Machine-learning estimates, not calculations

W migration by the interstitial mechanism in GeO2 (P3121) (α-quartz, charge +6) was studied in ML-predicted r2SCAN meta-GGA, where its migration barrier equals 1.78 eV. Within ML-estimated HSE06 hybrid DFT, Mg on Ga's site next to Na on Ga's site in wurtzite GaN (P63mc) is found to have an E_b (energy released on pairing) for Mg_{Ga}[0] + Na_{Ga}[0] -> (Mg_{Ga}–Na_{Ga})[0] of 0.82 eV. Within ML-HSE06 hybrid DFT, a hafnium–sulfur defect pair (HfSi–SN) in beta-silicon nitride (remark: shallow levels aren't counted) is found to have a (-/2-) charge transition level above the VBM of 5.32 eV. Sc on Hf's site next to interstitial N in monoclinic HfO2 (P21/c) was studied in ML-HSE06 hybrid DFT (remark: shallow levels aren't counted), where its (0/2-) charge transition level above the VBM equals 2.9 eV. The hafnium–vacancy pair moving on the silicon sublattice in 4H-silicon carbide (1+ charge state) was studied in ML-estimated r2SCAN meta-GGA, where its migration barrier equals 5.56 eV. A bismuth–sodium defect pair (Bi_{Si}–Na_{i}) in diamond cubic silicon (Fd-3m, No. 227) was studied in surrogate HSE06 hybrid DFT (remark: shallow levels aren't counted), where its (+/0) charge transition level above the VBM equals 0.95 eV. Within ML-predicted HSE06 hybrid DFT, a gallium–yttrium defect pair (GaO–YAl) in sapphire (alumina) is found to have an E_b (energy released on pairing) for Ga_{O}[-] + Y_{Al}[0] -> (Ga_{O}–Y_{Al})[-] of 0.44 eV. An arsenic–titanium defect pair (AsS–TiMo) in molybdenite (molybdenum disulfide) (P63/mmc, No. 194) was studied in ML-estimated HSE06 hybrid DFT (remark: shallow levels aren't counted), where its (2-/3-) charge transition level below the CBM equals 0 eV. Ga on Zr's site next to interstitial C in monoclinic ZrO2 (P21/c) was studied in surrogate HSE06 hybrid DFT (remark: shallow levels aren't counted), where its (-/3-) charge transition level above the VBM equals 3.95 eV. Within ML-estimated HSE06 hybrid DFT, a beryllium–chlorine defect pair (BeMg–ClO) in B1 magnesium oxide (remark: shallow levels aren't counted) is found to have a (+/0) charge transition level above the VBM of 5.81 eV. Within surrogate HSE06 hybrid DFT, a beryllium–manganese defect pair (BeTi–MnSr) in tetragonal strontium titanate (remark: shallow levels aren't counted) is found to have a (+/-) charge transition level above the VBM of 0.91 eV. Nb migration by the interstitial mechanism in Ga2O3 (C2/m) (β-phase, charge +5) was studied in ML-estimated HSE06 hybrid DFT, where its migration barrier equals 1.54 eV. Within ML-estimated HSE06 hybrid DFT, a zinc–iron defect pair (Zn_{La}–Fe_{i}) in hexagonal lanthanum oxide (P-3m1, No. 164) (remark: shallow levels aren't counted) is found to have a (-/3-) charge transition level below the CBM of 0.55 eV. An aluminum–sulfur defect pair (AlB–SN) in cubic boron nitride was studied in ML-estimated HSE06 hybrid DFT (remark: shallow levels aren't counted), where its (+/-) charge transition level above the VBM equals 5.79 eV. Within ML-predicted HSE06 hybrid DFT, a fluorine–oxygen defect pair (F_{O}–O_{i}) in α-quartz silica is found to have an E_b (energy released on pairing) for neutral pair from neutral constituents of 4.67 eV. A carbon–lithium defect pair (C_{Sn}–Li_{i}) in rutile tin dioxide was studied in surrogate HSE06 hybrid DFT (remark: shallow levels aren't counted), where its (2+/+) charge transition level above the VBM equals 0.28 eV.